Output of a DFT surrogate for possibly hypothetical materials:

When the (001) facet of O$_{5}$TaTl$_{2}$V$_{2}$ (P1, No. 1) is calculated with ML-RPBE, the adsorption energy of atomic nitrogen at the GGA-RPBE level is 1.1 eV.

When the (001) facet of BaIn$_{4}$Pd$_{15}$Sc$_{3}$ (Cmmm, No. 65) is calculated with ML-RPBE, the E$_{ads}$ of CO (RPBE) is -1.0 eV.

We ran an ML model of the study of adsorption in HSE06 (starting from r2SCAN's structures) on the (110) facet of AlLaO$_{3}$ (Pm$\bar{3}$m, No. 221) and found that its ΔE_S* (HSE06) is 0.5 eV.

When the (110) facet of TcZr (Pm$\bar{3}$m, No. 221) is calculated with ML-r²SCAN, the ΔE_H* (r2SCAN) is -1.2 eV.